Estimates, from a fitted model

# ML-estimated thermal conductivity [W/(cm K)]; ML-estimated characteristic Debye temperature [K]; ML-estimated atomic volume Ω [Å³]; ML-estimated melting point [K]
Cd0.98Mg0.02Te: 0.0343 160 33 1276
PdFe4Rh5: 0.482 360 13.5 1701
Y2BaS4: 0.0189 300 25 1970
SrCuSi: 0.212 290 23 1247
NiFPbPS3: 0.0111 230 19.6 1010
Pna2_1 Al4La2Sr3O12: 0.0226 510 12.9 1975
LaP4Tl4NRb8F8: 0.0052 180 25 871
Cu2Pb3Se8: 0.0079 160 25 846
cesium hydrogen sulfide (CsHS): 0.0104 150 27 619
SnAg2Te3: 0.0057 140 32 830
VHO: 0.075 640 7.9 1536
Pb0.97Mn0.03S: 0.0177 190 26 1320
GaCr0.9Au0.1Se3: 0.0150 230 24 1232
aluminium monosulfide (AlS): 0.116 320 21 1374
CuCr1.44V0.56S4: 0.0171 340 16.9 1349
Sb0.96As0.04: 0.128 210 30 779
Se3Ti: 0.0208 230 21 1248
P4/nmm CuScSeO: 0.0232 300 14.9 1647
Ni3As: 0.135 330 11.7 1216
Ti2Nd2S7: 0.0083 330 20 1556
Nd2MgHfO6: 0.0308 450 12.7 2463
V4GaTe0.01Se7.99: 0.0203 290 19.9 1409
Yb0.92Sc1.08Si2Se7: 0.0124 220 25 1368
Ga5Tb3S12: 0.0179 310 22 1361
Ag4AlB3S8: 0.0062 270 17.9 1050
Zn(BTe2)2: 0.056 240 24 1096
F-43m LaPdSb: 0.0170 230 25 1617
Ba2CuSi2SeO10: 0.0229 360 14.8 1438
VInSe2: 0.0119 200 22 1176
Ag5Cr2Sb3Se10: 0.00361 170 23 991
RbBa4Bi3O: 0.0069 140 38 1332
Mg2Si0.39Ge0.61: 0.0392 510 22 1349